Approximate values from a learned model for real and hypothetical materials (not first-principles results):

When orthorhombic In(SeH)₂F [Pmn2₁] is calculated with ML-HSE06+D3, the predicted fundamental gap including spin–orbit effects is 2.4 eV.

When monoclinic PdAu₃Zn₆ [P2₁/m] is calculated with ML-r²SCAN, the predicted fundamental gap including spin–orbit effects is 0.0 eV.

When tetragonal Ni₂AlPt [I4̄m2] is calculated with ML-r²SCAN, the predicted fundamental gap including spin–orbit effects is 0.0 eV.

We ran ML-HSE on triclinic TlBr₁₁ [P1̄] and found that its predicted fundamental gap including spin–orbit effects is 2.3 eV.

We ran ML-HSE on monoclinic Fr₃Cs₂NaAl₃H₁₅ [Pm] and found that its predicted fundamental gap including spin–orbit effects is 4.6 eV.

We ran ML-r²SCAN on La2RuPt3Si4 [P-4m2] and found that its predicted fundamental gap including spin–orbit effects is 0.0 eV.

We ran ML-r²SCAN+rVV10 on orthorhombic Ba₂AlSnSb [Pmmn] and found that its predicted fundamental gap including spin–orbit effects is 0.0 eV.

We ran ML-r²SCAN on tetragonal Hf₂TaCu₅B₂ [P4/mbm] and found that its predicted fundamental gap including spin–orbit effects is 0.0 eV.

When monoclinic Na₂PuSe₂Te [C2/m] is calculated with ML-r²SCAN, the predicted fundamental gap including spin–orbit effects is 0.2 eV.

When orthorhombic MgHg₂Se₃ [Imm2] is calculated with ML-GW (G₀W₀@r²SCAN), the predicted fundamental gap including spin–orbit effects is 1.0 eV.

We ran ML-HSE on orthorhombic Ag₅Au₃Hf₄O₁₂ [Cmcm] and found that its predicted fundamental gap including spin–orbit effects is 2.3 eV.

We ran ML-HSE on trigonal CsTl(SO₄)₂ [P3̄] and found that its predicted fundamental gap including spin–orbit effects is 4.2 eV.

We ran ML-HSE on monoclinic Cs₂SiSe₃ [C2/m] and found that its predicted fundamental gap including spin–orbit effects is 3.1 eV.

We ran ML-HSE on tetragonal Rb₂NaCd₂F₇ [I4/mmm] and found that its predicted fundamental gap including spin–orbit effects is 5.5 eV.

When orthorhombic SnCO₃ [Pnma] is calculated with ML-r²SCAN, the predicted fundamental gap including spin–orbit effects is 3.5 eV.

We ran ML-r²SCAN on hexagonal Ti₆BiTe₂ [P6̄2m] and found that its predicted fundamental gap including spin–orbit effects is 0.0 eV.